Machine-learning estimates, not calculations

When a single Lu atom replacing Al with a single Ga atom replacing O as its nearest neighbour in α-Al2O3 (R-3c) is calculated with surrogate HSE06, the pair binding energy for a Fermi level at the conduction band's bottom is 0.48 eV.

When Li substituting for Si adjacent to Li at a site normally held by Si in β-Si3N4 (P63/m) is calculated with estimated HSE06, the binding energy (positive if they attract) (Li_Si(-3) + Li_Si(-3) → Li_Si–Li_Si(-6)) is -3.25 eV.

We ran estimated HSE06 on interstitial Cr paired with a F atom at an interstitial site in c-Si and found that its binding energy for all-neutral constituents is 1.73 eV.

When Si on B's site next to Zr on B's site in cubic BN is calculated with surrogate HSE06, the equilibrium binding energy at mid-gap is -0.67 eV.